Compound & Symmetry & Theory & Result \\
\hline
Ga2PdNi2 (1 1 3) & P4/nmm & ML-BEEF-vdW, on RPBE's structures & CO adsorption energy (BEEF-vdW) -1.5 eV \\
calcium dichromate (CaCr2O7) & P42/nmc & ML-r²SCAN & CBM effective mass 6 mₑ \\